compound & symmetry & method & conduction-band effective mass [m0] \\
\hline
Ra$_{6}$Ca$_{6}$Mg(CO$_{3}$)$_{13}$ & R3, #146 & ML-DFT-r2SCAN & 1.12 \\
C$_{30}$H$_{38}$N$_{6}$O$_{2}$ & P$\bar{1}$, #2 & ML-r²SCAN, without spin-orbit coupling, over all directions & 6.3 \\
SrTiSnO$_{5}$ & C2/m, #12 & ML-DFT-r2SCAN & 1.22 \\
CsMg$_{2}$AsH$_{2}$ & Cmcm, #63 & ML-DFT-r2SCAN & 0.43 \\
K$_{3}$CrF$_{6}$ & C2/m, #12 & ML-r²SCAN+U & 9.2 \\
Ac$_{2}$TlInAs$_{2}$S$_{4}$ & Pnma, #62 & ML-DFT-r2SCAN & 0.47 \\
Be6HIBrN3 & Cc & ML-DFT-r2SCAN & 0.57 \\
Rb$_{3}$YPb$_{2}$O$_{7}$ & P6$_{3}$/mmc, #194 & ML-DFT-r2SCAN & 0.43 \\